Values estimated by a neural network (not first-principles results)

| crystal | symmetry | system | functional | formation enthalpy [eV] |
|---|---|---|---|---|
| Li2ZnSe2 | P3m1 | neutral missing Li atom (V_Li), at the Li-rich extreme | ML-r2SCAN+rVV10 | 2.6 |
| CrW2O6 | P42/mnm | neutral missing O atom (V_O), at the O-rich extreme | ML-r2SCAN meta-GGA | 5.6 |
| MgCuAs | F-43m | neutral missing Mg atom (V_Mg), at the Mg-rich extreme | ML-r2SCAN+rVV10 | 0.6 |
| RbIn2Al2As3Te2 | I-4m2 | neutral missing Te atom (V_Te), at the Te-rich extreme | ML-r2SCAN+rVV10 | 2.4 |
| TaTi2N2 | C2/m | neutral missing N atom (V_N), at the N-rich extreme | ML-r2SCAN meta-GGA | 3.4 |
| FeAs2S6 | P-31m | neutral missing S atom (V_S), at the S-rich extreme | ML-r2SCAN+U | 0.6 |
| AlAsO4 | I-4 | neutral missing O atom (V_O), at the O-rich extreme | ML-r2SCAN meta-GGA | 3.3 |
| Cu4I5Te | Pmmn | neutral missing Cu atom (V_Cu), at the Cu-rich extreme | ML-r2SCAN meta-GGA | 0.5 |